Predictions of a model fitted to DFT

We ran ML-r²SCAN on La3SbO3 in C2/m, no. 12 (at 300 kelvin) and found that its monoisotopic lattice thermal conductivity is 2.53 W/(m K).
When Y4Ti2Pd3Pb6O22 in P1, no. 1 is calculated with ML-r²SCAN, the isotopically pure average lattice thermal conductivity at 300 K (r2SCAN, BTE) is 1.42 W/(m K).
We ran ML-r²SCAN on YNb3S6 in P6322, no. 182 (temperature: 300) and found that its isotopically pure average lattice thermal conductivity at 300 K (r2SCAN, BTE) is 12.9 W/(m K).
When KBe4SbO7 in P63, no. 173 is calculated with ML-r²SCAN, the isotopically pure average lattice thermal conductivity at 300 K (r2SCAN, BTE) is 13.6 W/(m K).